Approximate values from a learned model for materials that may not exist (not simulated directly).

When Ag7Cl12 (space group R-3) is calculated with ML-DFT (r2SCAN), the formation enthalpy is -0.59 eV atom⁻¹. We ran ML-r2SCAN+rVV10 on C10H7N3O (space group P-1) and found that its formation enthalpy is 0.01 eV atom⁻¹. When Ba3Li3Sb2As (space group P321) is calculated with ML-DFT (r2SCAN), the formation enthalpy is -1.13 eV atom⁻¹. When Mg3Ti3Zn11N6O35 (space group Pa-3) is calculated with ML-r2SCAN+rVV10, the formation enthalpy is -1.60 eV atom⁻¹. We ran ML-DFT (r2SCAN) on Cs6OTe (space group P2_1/m) and found that its formation enthalpy is -0.87 eV atom⁻¹. We ran ML-DFT (r2SCAN) on La4PdTe3 (space group Cmmm) and found that its formation enthalpy is -1.56 eV atom⁻¹. When Co5Sc (space group P-62m) is calculated with ML-DFT (r2SCAN), the formation enthalpy is -0.09 eV atom⁻¹. When WMn2P12 (space group I4/mmm) is calculated with ML-DFT (r2SCAN), the formation enthalpy is -0.25 eV atom⁻¹. When Ti2MnMo5Au3 (space group P4mm) is calculated with ML-DFT (PBEsol), the formation enthalpy is -0.13 eV atom⁻¹. We ran ML-r2SCAN+U on strontium cobalt tungstate (Sr2CoWO6) (space group C2/m) and found that its formation enthalpy is -2.64 eV atom⁻¹. When LiMgInTeO6 (space group C2) is calculated with ML-DFT (r2SCAN), the formation enthalpy is -1.89 eV atom⁻¹. When HgCuNiTe3 (space group P1) is calculated with ML-DFT (r2SCAN), the formation enthalpy is -0.11 eV atom⁻¹. We ran ML-r2SCAN+rVV10 on Ra2Al2IBr (space group P6_3/mmc) and found that its formation enthalpy is -1.21 eV atom⁻¹. When pyroxene-type GaBiO3 is calculated with ML-hybrid DFT (HSE06), the formation enthalpy is -1.54 eV atom⁻¹. When CsCa3Dy3PbSe9 (space group Pc) is calculated with ML-r2SCAN+rVV10, the formation enthalpy is -2.02 eV atom⁻¹. We ran ML-DFT (PBEsol) on IrPd2Ga2Sb (space group P4/nmm) and found that its formation enthalpy is -0.46 eV atom⁻¹.